Surrogate-model predictions.

With ML-r²SCAN, we obtain for the (11-20) surface of Pt10In3Sn3 (space group R3m) a DFT-r2SCAN HCOO adsorption energy of -1.5 eV.
Calculations on a (115)-oriented surface of tetragonal Fe2Ni9Sn (space group No. 123) with ML-r²SCAN yield an energy of oxygen adsorption with the regularized-restored SCAN (r²SCAN) functional of -0.3 eV.
Calculations on a (111)-oriented surface of τ-Ni21B6Sb2 with ML-RPBE yield an adsorption energy of CH3 calculated with the RPBE functional of 0.6 eV.
With ML-RPBE, we obtain for the (102) surface of C3H3N5O4 (space group P21/c) an adsorption energy of CH3 calculated with the RPBE functional of 1.1 eV.
With an ML model of the study of adsorption in HSE06 (starting from r2SCAN's structures), we obtain for a (110)-oriented surface of cubic Nb3Au2N (space group No. 213) an adsorption energy E_ads of CO calculated with the HSE06 hybrid functional of -2.4 eV.
With ML-r²SCAN, we obtain for the (001) surface of Ti6Nb6PdGe8S8 (space group C2/m) an energy of fluorine adsorption with the regularized-restored SCAN (r²SCAN) functional of 0.0 eV.
With an ML model of the study of adsorption in HSE06 (starting from r2SCAN's structures), we obtain for a (110)-oriented surface of tetragonal Zr3N (space group No. 86) a HSE06 adsorption energy of H of -1.2 eV.
Calculations on the (11-20) surface of Li2Cu12Ga5 (space group R-3m) with ML-r²SCAN yield a DFT-r2SCAN CO adsorption energy of -1.2 eV.
Calculations on the (31-1) surface of AuAsO3 (space group C2/m) with an ML model of the study of adsorption in HSE06+D4 (starting from r2SCAN's structures) yield a HSE06+D4 adsorption energy of hydrogen of -0.9 eV.
With ML-BEEF-vdW, on RPBE's structures, we obtain for a (311)-oriented surface of tetragonal Sc2FePd5B2 (space group No. 127) a H adsorption energy (BEEF-vdW) of -0.5 eV.
Calculations on a (0001)-oriented surface of trigonal Y9In3O2 (space group No. 164) with ML-RPBE yield an adsorption energy of OH calculated with the RPBE functional of -2.5 eV.
Calculations on a (130)-oriented surface of monoclinic PdSiS3 (space group No. 12) with ML-RPBE yield a ΔE_N (RPBE) of 2.2 eV.
With an ML model of the study of adsorption in HSE06 (starting from r2SCAN's structures), we obtain for a (0001)-oriented surface of rhombohedral GeFe4O8 (space group No. 166) an adsorption energy E_ads of OH calculated with the HSE06 hybrid functional of 1.0 eV.
Calculations on the (001) surface of KRb5SnO4 (space group P2/m) with ML-RPBE yield a ΔE_Cl (RPBE) of -2.0 eV.
Calculations on a (100)-oriented surface of orthorhombic Fe5Al6 (space group No. 71) with ML-RPBE yield a ΔE_O (RPBE) of -1.1 eV.
Calculations on a (02-21)-oriented surface of rhombohedral GaSb3O6(PO4)2 (space group No. 166) with ML-RPBE yield a ΔE_H (RPBE) of -1.6 eV.
With ML-RPBE, we obtain for a (-111)-oriented surface of triclinic AgCd8Zn3Te12 (space group No. 1) an adsorption energy of CO calculated with the RPBE functional of -0.2 eV.
Calculations on a (110)-oriented surface of orthorhombic Th2Cu2Te (space group No. 65) with ML-RPBE yield an adsorption energy of CO calculated with the RPBE functional of -1.7 eV.
With ML-RPBE, we obtain for a (10-11)-oriented surface of hexagonal BaCa2Zn6 (space group No. 191) an adsorption energy of CO calculated with the RPBE functional of -0.6 eV.
Calculations on a (10-10)-oriented surface of hexagonal CaLa4O7 (space group No. 194) with an ML model of the study of adsorption in HSE06 (starting from r2SCAN's structures) yield an adsorption energy E_ads of H2O calculated with the HSE06 hybrid functional of -0.8 eV.
Calculations on a (201)-oriented surface of orthorhombic Ca3RhN3 (space group No. 63) with ML-RPBE yield a ΔE_H (RPBE) of -0.8 eV.
With ML-r²SCAN, we obtain for the (121) surface of Y2Zn3 (space group P4/m) an energy of sulfur adsorption with the regularized-restored SCAN (r²SCAN) functional of -3.4 eV.
Calculations on the (112) surface of Pd2Mn2Zn3Sn (space group P-4m2) with ML-RPBE yield a ΔE_H (RPBE) of -0.1 eV.
Calculations on the (130) surface of La3Cu3Au (space group Cmcm) with an ML model of the study of adsorption in HSE06+D4 (starting from r2SCAN's structures) yield an E_ads of CH3 (HSE06+D4) of 0.0 eV.